Machine-learning estimates for real and hypothetical materials.

TbRhSn (P63mc) was studied in ML-r²SCAN, where its 33 component of the elastic stiffness tensor in Voigt notation equals 126 GPa. hexagonal Pd2RhMg3Y3 (P-62m, hexagonal) was studied in ML-r²SCAN, where its 33 component of the elastic stiffness tensor in Voigt notation equals 102 GPa.